Estimated by a model fitted to DFT

Au(111)/C(111) (diamond structure) by ML-estimated r2SCAN+rVV10 (remark: this method failed its lab check) → work of separation (WoS) 0.77 J m-2
I4/m Zr5Te4(100) on R-3m KLaO2(10-14) by ML-estimated r2SCAN+rVV10 (remark: this method failed a lab check: work of separation) → work of interfacial separation 0.28 J m-2
Fm-3m Rh(111) on C2/m TaTe2(20-1) by ML-estimated r2SCAN+rVV10 → work of interfacial separation 1.8 J m-2
β-YSF(0001) on top of orthorhombic SrH2(100) by ML-estimated r2SCAN+rVV10 → work of interfacial separation 1.11 J m-2
orthorhombic Nb3B4(001) on top of cubic Li3Sb(110) by ML-estimated r2SCAN+rVV10 (remark: this method failed a lab check: work of separation) → work of interfacial separation 1.82 J m-2
Ga(010) on Si2N2O(110) (sinoite structure) by ML-estimated r2SCAN+rVV10 (remark: this method failed its lab check) → work of separation (WoS) 1.52 J m-2
CuZn(110) on ThO2(110) (fluorite structure) by ML-estimated r2SCAN+rVV10 (remark: this method failed a lab check: a work of adhesion's change between two substrates) → work of separation (WoS) 1.02 J m-2
Pnma TaVO5(010) on R-3m KTbS2(0001) by ML-estimated r2SCAN+rVV10 → work of interfacial separation 0.44 J m-2
hexagonal Zn(0001) on top of orthorhombic SrGd2O4(100) by ML-estimated r2SCAN+rVV10 (remark: this method failed a lab check: work of separation) → work of interfacial separation 0.69 J m-2
P63/mmc Ru(10-10) on P-6m2 TaN(10-10) by ML-estimated r2SCAN+rVV10 → work of interfacial separation 3.27 J m-2
tetragonal CaMoO4(101) on top of rhombohedral CuInO2(11-20) by ML-estimated r2SCAN+rVV10 → work of interfacial separation 1.01 J m-2
rhombohedral RbTmO2(10-14) on top of cubic InAs(110) by ML-estimated r2SCAN+rVV10 → work of interfacial separation 0.51 J m-2